Approximate values from a learned model for possibly hypothetical materials (not simulated directly):

Crystal; Symmetry; System; Functional; Remark; Result
V2Ga5/ZnSe(001) Schottky junction; -; -; ML-DFT-r2SCAN; -; γ_int 0.97 J/m^2
Ca5FeGe6O18 (0 1 0); P-1; -; ML-r2SCAN+U; -; γ_surf 0.94 J/m^2
I41/amd YSi2(001) on P63/mmc BN(0001); -; -; ML-r2SCAN+rVV10 with HSE06 band edges; this method failed a lab check; Schottky barrier Φn 2.95 eV
SrEu7TaNb7Fe16P16; C2; -; ML-DFT-r2SCAN; -; ΔEf -0.75 eV/atom
Pm-3m LaAlO3(110) on P63/mmc AgAlO2(10-10); -; -; ML-r2SCAN+rVV10; this method failed a lab check; ideal work of separation 1.01 J/m^2
BaC2N4H2; Pnnm; -; ML-DFT-HSE06; -; estimated energy gap 5.29 eV
SrSi/diamond(111) Schottky junction; -; -; ML-DFT-r2SCAN; -; γ_int 3.32 J/m^2
GaAsP (37.5% P)/InGaP (37.5% In) heterojunction grown on GaP(001); -; -; ML-HSE06 + SOC; this method failed a lab check; CBO (second layer relative to the first layer) -0.11 eV
amorphous La51Zr23Hf20Al6 oxide; -; -; ML-DFT-r2SCAN; a learned potential made the glass; low-frequency dielectric constant 23.2
bcc W(100)/NaCl(100); -; -; ML-r2SCAN+rVV10 with HSE06 band edges; this method failed a lab check; Schottky barrier Φn 1.24 eV
Cu2Au9In; P4/mmm; -; ML-DFT-r2SCAN; -; plasma frequency 7.41 eV
CaSb on an a-HfO2 substrate; -; -; ML-DFT-r2SCAN; "a learned potential made the glass; this method failed a lab check"; gate electrode EWF 3.46 eV
Li4CaF6; P4/mmm; fluorine vacancy, in the growth that favours it most; ML-r2SCAN with HSE06 band edges; further charges may be stable; energy of defect formation with the Fermi level at the gap centre -1.18 eV
Ti3BPC; P-43m; -; ML-DFT-r2SCAN; -; G 131 GPa
Ti3Pt5 on N-terminated diamond(001); -; -; ML-DFT-r2SCAN; -; γ_int 2.75 J/m^2
LuIr2(100) on hexagonal MoTe2(0001); -; -; ML-r2SCAN+rVV10; this method failed a lab check; ideal work of separation 1.41 J/m^2
a-Ge35Sb11Se54; -; -; ML-DFT-r2SCAN; a learned potential made the glass; low-frequency dielectric constant 19.3
Li4Rb5MnCd4K8Ga2S24; P-4; neutral rubidium vacancy, Rb-rich; ML-DFT-r2SCAN; -; E_f 3.72 eV
Tc3Ru on an a-ZrO2 substrate, with 4.5 O/nm² at the interface; -; -; ML-DFT-r2SCAN; a learned potential made the glass; unrelaxed work of adhesion 2.75 J/m^2
AlAs0.375P0.625/AlAs0.8125P0.1875 on Ge(110); -; -; ML-HSE06 + SOC; this method failed a lab check; VBO (first layer relative to the second layer) -0.14 eV
Sc6Cd5Al; Cmmm; -; ML-DFT-r2SCAN; -; plasma frequency 3.32 eV
CaSi2/AlN(0001) Schottky junction; -; -; ML-r2SCAN with HSE06 band edges; this method failed a lab check; Schottky barrier Φn 2.01 eV
ZrFe2; R-3m; -; ML-DFT-r2SCAN; -; plasma frequency 3.56 eV
PbHf0.25Ti0.75O3/KTaO3 on SrSnO3(001); -; -; an ML model of a dielectric-dependent hybrid + SOC; this method failed a lab check; CBO (second layer relative to the first layer) 0.27 eV